Neural-network predictions for materials that may not exist

## CsLaP₂S₆ (space group P2₁/c), T = 300 K
ML-r²SCAN results
median heat-carrier lifetime: 11.8 ps

## HfGaO (space group Immm)
ML-r²SCAN results
bulk modulus of elasticity: 146 GPa